Surrogate-model predictions

monoclinic HfO2, Mo–Nb defect pair (Mo(Hf)–Nb(Hf))
functional: surrogate HSE06 hybrid DFT
binding energy E_b (Mo(Hf)′ + Nb(Hf)′ → (Mo(Hf)-Nb(Hf))′′, > 0 is attractive): -0.12 eV